Estimated by a model fitted to DFT

Compound; Functional; Remark; Result
P-31m SrSb2O6(10-11) on Fm-3m SnTe(110); ML-predicted r2SCAN+rVV10; -; work of separation per unit area 0.5 J m-2
Ta2C (10-10)/TaN (11-20) [P-62m] interface; ML-predicted r2SCAN+rVV10; -; work of separation per unit area 4.49 J m-2
Nb5N6 (10-12)/CoPt (101) interface; ML-predicted r2SCAN+rVV10; -; work of separation per unit area 2.27 J m-2
Ta2Ni (211)/Ag3Sn (001) interface; ML-predicted r2SCAN+rVV10; -; work of separation per unit area 3.03 J m-2
Fm-3m Cs2TeBr6(111) on P3121 BaZnO2(10-10); ML-predicted r2SCAN+rVV10; -; work of separation per unit area 0.41 J m-2
Mo2B (001)/Zr5Te4 (100) interface; ML-predicted r2SCAN+rVV10; -; work of separation per unit area 2.11 J m-2
AcH2 (111)/YOF (0001) interface; ML-predicted r2SCAN+rVV10; this method failed a lab check: work of separation; work of separation per unit area 0.66 J m-2
P63/mcm Zr5Si3(10-11) on I4/mcm RbN3(100); ML-predicted r2SCAN+rVV10; this method failed a lab check: work of separation; work of separation per unit area 0.98 J m-2
ZrRu (100)/Ta (100) interface; ML-predicted r2SCAN+rVV10; -; work of separation per unit area 6.69 J m-2
hexagonal NbN (10-10)/Nb5Si3 (100) interface; ML-predicted r2SCAN+rVV10; -; work of separation per unit area 2.82 J m-2
Ca(111) on TaN-ended Ta2N(10−11) (ε-Fe2N structure); ML-predicted r2SCAN+rVV10; this method has passed no lab check, and failed one on pairs that react; interface separation energy 2.08 J m-2
P4/mmm CoPt(001) on Pm-3m HoTl(111); ML-predicted r2SCAN+rVV10; -; work of separation per unit area 3.73 J m-2
NbRu (111)/MoSi2 (001) interface; ML-predicted r2SCAN+rVV10; -; work of separation per unit area 4.74 J m-2
rhombohedral BaTiO3 (11-20)/Sr2Nb2O7 (010) interface; ML-predicted r2SCAN+rVV10; -; work of separation per unit area 1.04 J m-2
Pd7Se4 (010)/Os (10-11) interface; ML-predicted r2SCAN+rVV10; -; work of separation per unit area 3.34 J m-2
Pm-3m NdCd(111) on P42/n Ag4SiO4(110); ML-predicted r2SCAN+rVV10; this method failed a lab check: work of separation; work of separation per unit area 3.22 J m-2